# ML estimates for possibly hypothetical materials (not first-principles results)

When a-ZrO2–Nb2O5–Al2O3–P2O5 (78 mol% ZrO2, 14.6 mol% Nb2O5, 4.3 mol% Al2O3, 3 mol% P2O5) is calculated with ML-r2SCAN+rVV10 (remark: a learned potential made the glass), the bond length averaged over all bonds is 2.063 Å.
When a neutral O vacancy in AgVMoO5(TeO3) (P21/c) (O-rich) is calculated with ML-r²SCAN, the E_f (unrelaxed) is 3.75 eV.
When tetragonal GaFe3Ni4Pd6Rh3 (P4/mmm) is calculated with ML-r²SCAN, the reflectance at a wavelength of 450 nm is 63.9 %.
When tetragonal strontium indium oxide Sr3In2O6 (I4/mmm) is calculated with ML-r²SCAN, the minimum lattice thermal conductivity κ_min is 0.93 W m⁻¹ K⁻¹.
When Si on P's site in In4AsP3 (Amm2) (in the growth that favours it most) is calculated with ML-r2SCAN+rVV10 with HSE06 band edges (remark: further charges may be stable), the formation energy at the VBM for charge state 0 is 1.48 eV.
We ran ML-r²SCAN on trigonal intermetallic Zr2Cu6Ga (P-3m1) and found that its reflectance at a wavelength of 450 nm is 49.4 %.
We ran ML-r2SCAN + spin-orbit coupling on orthorhombic C2H6Cl4OTe (Cmc21) and found that its r²SCAN bandgap including SOC is 3.06 eV.
When tetragonal C16H40Br6Ti4O5 (I-4) is calculated with ML-r2SCAN+rVV10 shifted to the HSE06 gap, the Abbe's number is 22.3.
When tetragonal intermetallic Li12Ca2ZrCd6 (P4mm) is calculated with ML-r²SCAN, the cohesive energy with SOC is 1.90 eV atom⁻¹.
We ran ML-r2SCAN+rVV10 on monoclinic Ag2CaSnSe2S2 (C2) (at 300 K) and found that its frequency below which phonons contribute 90% of κL is 135 cm^-1.
When trigonal TiTa3Ge2C2 (P3m1) is calculated with ML-r²SCAN, the figure of merit ρ0λ is 13.3 ×10⁻¹⁶ Ω m².
When monoclinic GeSeO5 (C2/c) (at 300 K) is calculated with ML-r²SCAN, the isochoric heat capacity Cv is 2.37 MJ/(m³ K).